Surrogate-model predictions

2H-molybdenum(IV) sulfide (space group No. 194), F atom occupying a S lattice site neighboring a Si atom occupying a Mo lattice site | surrogate HSE (remark: shallow levels aren't counted) | E_CBM - E(-1/-2) 0.02 eV
alpha-quartz germanium oxide (space group No. 152), Hf atom occupying a Ge lattice site neighboring a La atom occupying a Ge lattice site | surrogate HSE (remark: shallow levels aren't counted) | E_CBM - E(0/-1) 3.29 eV
aluminum nitride, As atom occupying an Al lattice site neighboring a Ga atom occupying an Al lattice site | estimated HSE (remark: shallow levels aren't counted) | E_CBM - E(0/-2) 0.62 eV
monoclinic ZrO2 (space group P21/c), Ca on Zr's site next to W on Zr's site | surrogate HSE (remark: shallow levels aren't counted) | E_CBM - E(+3/+2) 5 eV
hexagonal lanthanum(III) oxide (space group No. 164), Zn atom occupying a La lattice site neighboring a Zr atom occupying a La lattice site | ML-predicted HSE (remark: shallow levels aren't counted) | E_CBM - E(+2/+1) 4.59 eV
bixbyite scandium(III) oxide, B atom occupying a Sc lattice site neighboring a Ca atom occupying a Sc lattice site | ML-estimated HSE (remark: shallow levels aren't counted) | E_CBM - E(+1/0) 4.85 eV